Rough figures, taken from calculations and perturbed at random

At the approximate r2SCAN level, interstitial Cu diffusion in GeO2 (P42/mnm) (rutile, charge +2, unpaired electrons: 1) shows a migration energy (along [0 0 1]) of 0.34 eV.

At the approximate HSE06 level, Al on Hf's site next to La on Hf's site in monoclinic HfO2 (remark: the host may rearrange around Al_Hf–La_Hf(0)) shows a binding energy, neutral complex from neutral partners of 2.1 eV.

At the approximate HSE06 level, B on Ga's site next to Ga on As's site in zinc-blende GaAs (remark: B_Ga–Ga_As can rearrange into a lower defect) shows a 0/-1 ionization level above the VBM of 0.42 eV.

According to approximate HSE06, a nearest-neighbor pair of Ga in place of one Mg atom and F at an O site in periclase (MgO) has a +2/0 level relative to the VBM of 4.19 eV.